Crystal & Method & Remark & Predicted Tauc gap [eV] \\
\hline
glassy As$_{47}$Te$_{31}$Sb$_{22}$ & ML-r2SCAN with HSE06's shift & a learned potential made the glass; this method failed a lab check & 0.5 \\
glassy Se$_{63}$Ge$_{27}$P$_{10}$ & ML-r2SCAN with HSE06's shift & a learned potential made the glass; this method failed a lab check & 1.5 \\
amorphous Hf88Zr12 oxynitride with 25% N & ML-r2SCAN with HSE06's shift & a learned potential made the glass; this method failed a lab check & 3.7 \\
glassy Ta$_2$O$_5$-Y$_2$O$_3$-ZrO$_2$ (21 mol% Y$_2$O$_3$ and 9.5 mol% ZrO$_2$, balance Ta$_2$O$_5$) & ML-r2SCAN with HSE06's shift & a learned potential made the glass; this method failed a lab check & 4.8 \\
glassy Sb$_{33}$S$_{33}$Ge$_{17}$Se$_{17}$ & ML-r2SCAN with HSE06's shift & a learned potential made the glass; this method failed a lab check & 1.0 \\
amorphous Hf46La31Nb13Al10 oxide & ML-r2SCAN with HSE06's shift & a learned potential made the glass; this method failed a lab check & 4.7 \\
amorphous La57Zr43 oxide & ML-r2SCAN with HSE06's shift & a learned potential made the glass; this method failed a lab check & 5.2 \\
amorphous Al20Te43S37 & ML-r2SCAN with HSE06's shift & a learned potential made the glass; this method failed a lab check & 0.8 \\
glassy Se$_{78}$Ge$_{13}$Si$_5$As$_4$ & ML-r2SCAN with HSE06's shift & a learned potential made the glass; this method failed a lab check & 1.7 \\
glassy Hf$_{0.7}$Si$_{0.16}$Ti$_{0.14}$O$_2$ & ML-r2SCAN with HSE06's shift & a learned potential made the glass; this method failed a lab check & 4.4 \\
glassy ZrO$_2$/Al$_2$O$_3$-doped SiO$_2$ (9.7 mol% ZrO$_2$ and 7.5 mol% Al$_2$O$_3$) & ML-r2SCAN with HSE06's shift & a learned potential made the glass; this method failed a lab check & 6.0 \\
glassy Ti$_{0.86}$Si$_{0.14}$O$_{1.56}$N$_{0.3}$ & ML-r2SCAN with HSE06's shift & a learned potential made the glass; this method failed a lab check & 3.5 \\
amorphous Al30Sb29Te26S15 & ML-r2SCAN with HSE06's shift & a learned potential made the glass; this method failed a lab check & 1.0 \\
amorphous Nb61Ge15B15Zr9 oxide & ML-r2SCAN with HSE06's shift & a learned potential made the glass; this method failed a lab check & 4.3 \\
amorphous Ge19Sb30S21Se30 & ML-r2SCAN with HSE06's shift & a learned potential made the glass; this method failed a lab check & 1.0 \\
glassy Al$_2$O$_3$-TiO$_2$-WO$_3$ (29.5 mol% TiO$_2$ and 15.5 mol% WO$_3$, balance Al$_2$O$_3$) & ML-r2SCAN with HSE06's shift & a learned potential made the glass; this method failed a lab check & 4.2 \\